# Values estimated by a neural network for materials that may not exist (not first-principles results)

Crystal, Symmetry, Functional, Im ε_inter at ħω = 1 eV
CoNiPt, Pnnm, ML-DFT-r2SCAN, 48.5
Co8Ni23In, P4/mmm, ML-DFT-r2SCAN, 37.2
Y2Ni3SGe4, P-4m2, ML-DFT-r2SCAN, 24.5
BeHf3Ti4C8, Pmm2, ML-DFT-r2SCAN, 21.4
Zr5Rh6In, Immm, ML-DFT-r2SCAN, 32.7
Y2Mg3Pd2, C2/m, ML-DFT-r2SCAN, 37.4
ScZr6Al, P4/mmm, ML-DFT-r2SCAN, 52.5
LiTi4S8, R-3m, ML-DFT-r2SCAN, 2.33